At the ML-r2SCAN level, amorphous Ta48Al42Te10 oxide (remark: a learned potential made the glass) shows a static dielectric constant of 13.
According to ML-r2SCAN, amorphous Si51Al32Mo17 oxide (remark: a learned potential made the glass) has a static dielectric constant of 5.7.
At the ML-r2SCAN level, amorphous Nb-N-H-C (31 at.% N, 21 at.% H and 11 at.% C, balance Nb, 2.765 g/cc) (remark: a learned potential made the glass) shows a static dielectric constant of 16.
According to ML-r2SCAN, amorphous Sb-Ge-Te-Se (33 at.% Ge, 28 at.% Te and 6 at.% Se, balance Sb) (remark: a learned potential made the glass) has a static dielectric constant of 37.
At the ML-r2SCAN level, amorphous hafnium lanthanum barium oxide (La/(Hf+La+Ba) = 0.27, Ba/(Hf+La+Ba) = 0.24) (remark: a learned potential made the glass) shows a static dielectric constant of 18.
According to ML-r2SCAN, amorphous B-doped Al2O3 (15 cation % B) (remark: a learned potential made the glass) has a static dielectric constant of 8.
According to ML-r2SCAN, amorphous Co76Si20Na4 oxide (remark: a learned potential made the glass) has a static dielectric constant of 11.
According to ML-r2SCAN, amorphous Hf80W20 oxide (remark: a learned potential made the glass) has a static dielectric constant of 17.
At the ML-r2SCAN level, amorphous tin lanthanum germanium aluminum oxide (La/(Sn+La+Ge+Al) = 0.14, Ge/(Sn+La+Ge+Al) = 0.13, Al/(Sn+La+Ge+Al) = 0.07) (remark: a learned potential made the glass) shows a static dielectric constant of 15.
At the ML-r2SCAN level, amorphous germanium titanium silicon strontium oxide (Ti/(Ge+Ti+Si+Sr) = 0.27, Si/(Ge+Ti+Si+Sr) = 0.26, Sr/(Ge+Ti+Si+Sr) = 0.03) (remark: a learned potential made the glass) shows a static dielectric constant of 8.
At the ML-r2SCAN level, amorphous aluminum hafnium strontium oxide (Hf/(Al+Hf+Sr) = 0.32, Sr/(Al+Hf+Sr) = 0.06) (remark: a learned potential made the glass) shows a static dielectric constant of 12.
At the ML-r2SCAN level, amorphous Te-Ge-S (31 at.% Ge and 22 at.% S, balance Te) (remark: a learned potential made the glass) shows a static dielectric constant of 18.
According to ML-r2SCAN, amorphous H41B30N15Si14 at 1.978 g/cm³ (remark: a learned potential made the glass) has a static dielectric constant of 8.
At the ML-r2SCAN level, amorphous Ni69In31 oxide (remark: a learned potential made the glass) shows a static dielectric constant of 14.
At the ML-r2SCAN level, amorphous Mo64Ti13P13B10 oxide (remark: a learned potential made the glass) shows a static dielectric constant of 12.
At the ML-r2SCAN level, amorphous Se-W-Ge (29 at.% W and 24 at.% Ge, balance Se) (remark: a learned potential made the glass) shows a static dielectric constant of 15.